Machine-learning estimates, not calculations

estimated hybrid DFT (HSE06) gives a potassium–zinc defect pair (K_i–Zn_Si) in 4H-CSi (remark: shallow levels aren't counted) a charge-state transition level (0/-1) referenced to the VBM of 0.58 eV. surrogate hybrid DFT (HSE06) gives a lithium–silicon defect pair (Li_i–Si_Hf) in o-HfO2 (Pca21) (remark: shallow levels aren't counted) a charge-state transition level (+1/-1) referenced to the VBM of 4.83 eV. ML-predicted hybrid DFT (HSE06) gives an oxygen divacancy (V_O–V_O) in baddeleyite (O2Zr) (remark: shallow levels aren't counted) a charge-state transition level (+4/+3) referenced to the VBM of 3.44 eV.